Q: What does ML-r²SCAN give for a (010)-oriented CsNaLaTaO<sub>5</sub> surface (P1)?
A: The ionization potential is 3.82 eV.

Task: estimate the ML-r²SCAN+rVV10 result for a (102)-oriented LiSr<sub>4</sub>AsTe<sub>3</sub> surface (Pnma).
Answer: ionization potential 3.91 eV

Q: What does ML-r²SCAN give for a (001)-oriented SnSi<sub>2</sub>O<sub>6</sub> surface (P-1)?
A: The ionization potential is 8.09 eV.

Task: estimate the ML-r²SCAN result for a (104)-oriented Ce<sub>2</sub>CdN<sub>2</sub>Se<sub>2</sub> surface (P4<sub>2</sub>/nmc).
Answer: ionization potential 4.94 eV

Q: What does ML-r²SCAN+rVV10 give for a (111)-oriented Ca<sub>2</sub>(Cl<sub>2</sub>)F<sub>2</sub> surface (C2/m)?
A: The ionization potential is 7.46 eV.

Task: estimate the ML-r²SCAN+rVV10 result for a (001)-oriented K<sub>9</sub>Sc<sub>6</sub>Sb<sub>7</sub>O<sub>24</sub> surface (C2/m).
Answer: ionization potential 4.19 eV

Q: What does ML-r²SCAN+rVV10 give for a (100)-oriented POCl<sub>2</sub>F surface (Pnma)?
A: The ionization potential is 8.10 eV.

Task: estimate the ML-r²SCAN+rVV10 result for a (001)-oriented Cs<sub>2</sub>BeTe<sub>2</sub> surface (P-4m2).
Answer: ionization potential 2.04 eV

Task: estimate the ML-r²SCAN result for the (001) surface of Sc2Si2O7 (P-1).
Answer: ionization potential 7.51 eV

Q: What does ML-r²SCAN+rVV10 give for the (013) surface of Pb2SeS (Amm2)?
A: The ionization potential is 4.77 eV.

Q: What does ML-r²SCAN give for the (101) surface of BaCo3O4 (P2)?
A: The ionization potential is 3.29 eV.

Q: What does ML-r²SCAN give for a (001)-oriented NiSc<sub>2</sub>Ga<sub>2</sub>O<sub>7</sub> surface (P2<sub>1</sub>/c)?
A: The ionization potential is 6.30 eV.

Task: estimate the ML-r²SCAN result for a (2-1-16)-oriented Mg<sub>6</sub>Ga<sub>2</sub>O<sub>9</sub> surface (R-3).
Answer: ionization potential 5.51 eV

Task: estimate the ML-r²SCAN result for a (310)-oriented Ba<sub>3</sub>BeGe<sub>2</sub>O<sub>8</sub> surface (C2/c).
Answer: ionization potential 5.54 eV

Q: What does ML-r²SCAN give for a (100)-oriented In<sub>2</sub>AsP surface (P-4m2)?
A: The ionization potential is 5.25 eV.

Task: estimate the ML-r²SCAN+rVV10 result for a (1-21)-oriented C<sub>8</sub>H<sub>17</sub>N<sub>5</sub>O<sub>2</sub> surface (P-1).
Answer: ionization potential 5.58 eV

Task: estimate the ML-r²SCAN result for a (01-12)-oriented CsRbTl<sub>2</sub>Pd<sub>2</sub>I<sub>8</sub> surface (R-3).
Answer: ionization potential 5.61 eV

Task: estimate the ML-r²SCAN result for a (100)-oriented Ca<sub>2</sub>ZrO<sub>4</sub> surface (Fd-3m).
Answer: ionization potential 5.39 eV

Q: What does ML-r²SCAN+rVV10 give for a (10-11)-oriented Cs<sub>9</sub>In<sub>5</sub>Si<sub>7</sub>O<sub>26</sub> surface (R3)?
A: The ionization potential is 4.30 eV.

Task: estimate the ML-r²SCAN result for a (010)-oriented ZrPbO<sub>4</sub> surface (Pmn2<sub>1</sub>).
Answer: ionization potential 7.58 eV

Q: What does ML-r²SCAN+rVV10 give for a (01-12)-oriented Hg<sub>2</sub>SeS surface (P3<sub>1</sub>21)?
A: The ionization potential is 5.86 eV.

Q: What does ML-r²SCAN give for a (101)-oriented CaCuPt<sub>2</sub>O<sub>6</sub> surface (C2/m)?
A: The ionization potential is 5.44 eV.

Q: What does ML-r²SCAN give for the (21-34) surface of La3RhO6 (R-3)?
A: The ionization potential is 2.99 eV.

Task: estimate the ML-r²SCAN result for a (100)-oriented Cs<sub>3</sub>MgF<sub>5</sub> surface (I4/mcm).
Answer: ionization potential 5.53 eV